* orthorhombic CdP$_{2}$(100)/orthorhombic HfSi$_{2}$(010): ML-r2SCAN+rVV10 (remark: this method failed a lab check) work of separation per unit area 1.78 J/m²
* Zn$_{0.375}$Mg$_{0.625}$S$_{0.1875}$Te$_{0.8125}$–ZnTe heterointerface, (001) orientation, at the in-plane lattice constant of InP: ML-HSE06+SOC (remark: this method failed a lab check) CBO (second layer − the first layer) 0.24 eV